Predictions of a model fitted to DFT:

Calculations on CdSe/InAs0.3125P0.6875 on InAs(001) with ML-HSE06+SOC (remark: this method failed a lab check) yield a conduction band step from CdSe to InAs₀.₃₁₂₅P₀.₆₈₇₅ of 0.03 eV.
With ML-r2SCAN+rVV10, we obtain for Ni₂SiTe₄ (space group #166) a formation enthalpy of -0.15 eV per atom.
Calculations on Hf(0001) on RhSi(001) (FeSi structure) with ML-r2SCAN+rVV10 (remark: this method failed a lab check) yield an ideal work of separation (W_sep) of 4.15 J m-2.
Calculations on SiO₂/HfO₂ (amorphous, oxide dipole layer with Ce/Sr = 50/50) with ML-r²SCAN (remark: a learned potential made the glass; this method failed a lab check; the HfO2 is largely crystalline) yield a ΔV_T of -0.732 V.